Surrogate-model predictions

Crystal & Theory & Remark & Result \\
\hline
Ta6S(10-1) [C2/c] grown on Mo3Te4(10-11) [R-3] & ML-r²SCAN+rVV10 & - & interface separation energy 1.8 J/m^2 \\
Ta2N(0001) [P-31m] grown on Ti(0001) [P63/mmc] & ML-r²SCAN+rVV10 & - & interface separation energy 5.8 J/m^2 \\
Ti3AlN(100) [Pm-3m] grown on Ca3PN(100) [Pm-3m] & ML-r²SCAN+rVV10 & this method failed a lab check: work of separation & interface separation energy 1.7 J/m^2 \\
Ir3Si(001) [I4/mcm] grown on CaCN2(01-12) [R-3m] & ML-r²SCAN+rVV10 & this method failed a lab check: work of separation & interface separation energy 1 J/m^2 \\
Nb(110) coating on ZnTiO3(10−14) (ilmenite type) & ML-r²SCAN+rVV10 & this method failed a lab check: a work of adhesion's change between two substrates & work of interfacial separation per unit area 2.7 J/m^2 \\
Mo(110) [Im-3m] grown on ThNi2(10-11) [P6/mmm] & ML-r²SCAN+rVV10 & - & interface separation energy 3.9 J/m^2 \\
Sr(001) coating on Li2CO3(001) (zabuyelite type) & ML-r²SCAN+rVV10 & this method failed a lab check: a work of adhesion's change between two substrates & work of interfacial separation per unit area 0.6 J/m^2 \\
PdGa(100) [P213] grown on ZrO2(110) [Fm-3m] & ML-r²SCAN+rVV10 & this method failed a lab check: work of separation & interface separation energy 1.2 J/m^2 \\
Co(111) [Fm-3m] grown on Mn2Au(103) [I4/mmm] & ML-r²SCAN+rVV10 & - & interface separation energy 3.7 J/m^2 \\
InTe(100) [Fm-3m] grown on SiO2(001) [I-42d] & ML-r²SCAN+rVV10 & this method failed a lab check: work of separation & interface separation energy 0.9 J/m^2 \\
Na(111) [Im-3m] grown on MoS2(0001) [P63/mmc] & ML-r²SCAN+rVV10 & this method failed a lab check: work of separation & interface separation energy 0.8 J/m^2 \\
Cs(100) [Im-3m] grown on TmTl(111) [Pm-3m] & ML-r²SCAN+rVV10 & - & interface separation energy 0.8 J/m^2 \\
CoB(210) [Pnma] grown on Si(110) [Fd-3m] & ML-r²SCAN+rVV10 & this method failed a lab check: work of separation & interface separation energy 3.3 J/m^2 \\
Ir(111) [Fm-3m] grown on Cu2GeTe3(010) [Imm2] & ML-r²SCAN+rVV10 & - & interface separation energy 2.2 J/m^2 \\
Immm Nb3B4(101) on P63mc CdSe(10-10) & ML-r²SCAN+rVV10 & this method failed a lab check: work of separation & interface separation energy 1.8 J/m^2 \\
NdGa2(0001) [P6/mmm] grown on LaRu2(111) [Fd-3m] & ML-r²SCAN+rVV10 & - & interface separation energy 2.9 J/m^2 \\
Fm-3m Pt(110) on Cmcm Pd3Te2(010) & ML-r²SCAN+rVV10 & - & interface separation energy 3.2 J/m^2 \\
Fm-3m CaF2(111) on P63/mmc YSF(0001) & ML-r²SCAN+rVV10 & - & interface separation energy 1.2 J/m^2 \\
Nb3Al2C(110) [P4132] grown on RbErS2(0001) [R-3m] & ML-r²SCAN+rVV10 & this method failed a lab check: work of separation & interface separation energy 0.4 J/m^2 \\
Pt(111) [Fm-3m] grown on In4Se3(010) [Pnnm] & ML-r²SCAN+rVV10 & this method failed a lab check: work of separation & interface separation energy 1.6 J/m^2 \\
Pt(110) [Fm-3m] grown on PaIr3(110) [Pm-3m] & ML-r²SCAN+rVV10 & - & interface separation energy 5.7 J/m^2 \\
HfRu(100) [Pm-3m] grown on InGaP2(112) [P-4m2] [zincblende (110)] & ML-r²SCAN+rVV10 & this method failed a lab check: work of separation & interface separation energy 3.5 J/m^2 \\
AgInS2(110) [I-42d] grown on DyCl3(010) [Cmcm] & ML-r²SCAN+rVV10 & - & interface separation energy 0.2 J/m^2 \\
TiAl(001) [P4/mmm] grown on Y5Ge3(10-10) [P63/mcm] & ML-r²SCAN+rVV10 & - & interface separation energy 3.3 J/m^2 \\